YPtIn (Cmcm)
functional: ML-r2SCAN
elastic tensor component C44: 42.4 GPa

Y5Ti4Co2F5 (P2_1, No. 4)
functional: ML-r2SCAN+U
elastic tensor component C44: 50.5 GPa

La5Co3Al2 (I213)
functional: ML-r2SCAN
elastic tensor component C44: 17.0 GPa

Mn2AlGa5CoO12 (Pc)
functional: ML-r2SCAN+U
elastic tensor component C44: 74.4 GPa

Lu4NiO7 (Ima2)
functional: ML-r2SCAN
elastic tensor component C44: 62.5 GPa

C6H16Cr2Cl2O12 (P-1, No. 2)
functional: ML-r2SCAN+rVV10
elastic tensor component C44: 12.0 GPa

K2PtO3 (Pnma, No. 62)
functional: ML-r2SCAN
elastic tensor component C44: 20.5 GPa

SnF4 (I41/amd)
functional: ML-r2SCAN
elastic tensor component C44: 27.2 GPa

Ba3Zn4 (Cmcm)
functional: ML-r2SCAN
elastic tensor component C44: 7.3 GPa

MgCeF6 (R-3, No. 148)
functional: ML-r2SCAN
elastic tensor component C44: 36.9 GPa

K2Ca3Sc5Si5 (P-6m2, No. 187)
functional: ML-r2SCAN
elastic tensor component C44: 18.5 GPa

AuPt2Si (Cmcm, No. 63)
functional: ML-r2SCAN
elastic tensor component C44: 39.0 GPa

Cu4O(WO3)3 (P-1)
functional: ML-r2SCAN
elastic tensor component C44: 35.6 GPa

CaRu2GeSb (I4mm, No. 107)
functional: ML-r2SCAN
elastic tensor component C44: 46.8 GPa

BaSc2F8 (C2/m)
functional: ML-r2SCAN
elastic tensor component C44: 41.8 GPa

Ba5GaGe2 (I4/mcm)
functional: ML-r2SCAN
elastic tensor component C44: 12.9 GPa

In14Ga5Sn3Au (Amm2, No. 38)
functional: ML-r2SCAN
elastic tensor component C44: 9.9 GPa

Mo4FeAl (P4/mcc, No. 124)
functional: ML-r2SCAN
elastic tensor component C44: 113.3 GPa

TiTa(AsO4)3 (R3c, No. 161)
functional: ML-r2SCAN
elastic tensor component C44: 46.9 GPa

NaCo3V3O12 (P1, No. 1)
functional: ML-r2SCAN+U
elastic tensor component C44: 42.8 GPa

YTaPt2Sn2 (Pmn2_1, No. 31)
functional: ML-r2SCAN
elastic tensor component C44: 66.4 GPa

La2Rh3PdGa4 (P-4m2, No. 115)
functional: ML-r2SCAN
elastic tensor component C44: 34.1 GPa

TlDyO2 (R-3m, No. 166)
functional: ML-r2SCAN+rVV10
elastic tensor component C44: 32.0 GPa

MgAg2Zn4 (I4/mmm, No. 139)
functional: ML-r2SCAN
elastic tensor component C44: 34.0 GPa